Machine-learning estimates, not calculations

ML-r2SCAN+rVV10 gives I4/mmm ZrAl₃ (001) deposited on I4₁md TaP (001) a work of separation of 4.07 J m-2. ML-r2SCAN+rVV10 gives I4/mmm NbGa₃ (112) deposited on Pnma Nb₂C (100) a work of separation of 3.71 J m-2. ML-r2SCAN+rVV10 gives I4/mmm Pt₂Si (101) deposited on I4₁/amd CaCrO₄ (110) (remark: this method failed a lab check: work of separation) a work of separation of 0.64 J m-2. ML-r2SCAN+rVV10 gives Pmna PdP2O6(210) on I4/mmm La2O2Te(102) a work of separation of 1.32 J m-2. ML-r2SCAN+rVV10 predicts that Fm3̄m HoS (100) deposited on Pbam Bi₂Al₄O₉ (001) (remark: this method failed a lab check: work of separation) has a work of separation of 1.11 J m-2. ML-r2SCAN+rVV10 gives Fddd TiGe₂ (111) deposited on Fm3̄m Pt (111) a work of separation of 3.44 J m-2. ML-r2SCAN+rVV10 gives I4/mmm In (110) deposited on Fddd RuAl₂ (111) (remark: this method failed a lab check: work of separation) a work of separation of 1.82 J m-2. ML-r2SCAN+rVV10 gives Ti(0001) on PbWO4(101) (scheelite structure) (remark: this method failed a lab check: a work of adhesion's change between two substrates) a work of separation of 2.35 J m-2. ML-r2SCAN+rVV10 gives P4/nmm ZrS (001) deposited on Pmc2₁ InGaN₂ (100) [wurtzite (11-20)] (remark: this method failed a lab check: work of separation) a work of separation of 0.81 J m-2. ML-r2SCAN+rVV10 gives Pmmn TaNi3(001) on P6/mmm CoSn(20-21) a work of separation of 3.35 J m-2. ML-r2SCAN+rVV10 gives Pm3̄m NbO (110) deposited on I4/mmm Pr₂O₂Te (103) (remark: this method failed a lab check: work of separation) a work of separation of 1.36 J m-2. ML-r2SCAN+rVV10 predicts that Fm-3m Cu(110) on Fm-3m TaC(100) has a work of separation of 2.25 J m-2. ML-r2SCAN+rVV10 gives F-43m CuI(110) on P63mc InN(10-10) a work of separation of 1.15 J m-2. ML-r2SCAN+rVV10 gives Ti(0001) on Li3PO4(110) (lithiophosphate structure) (remark: this method failed a lab check: a work of adhesion's change between two substrates) a work of separation of 0.98 J m-2. ML-r2SCAN+rVV10 gives Fm3̄m K₂Pt (110) deposited on Pca2₁ ZrO₂ (100) a work of separation of 0.97 J m-2. ML-r2SCAN+rVV10 predicts that I4/mcm Ta₂Ni (110) deposited on F4̄3m BAs (110) (remark: this method failed a lab check: work of separation) has a work of separation of 3.66 J m-2.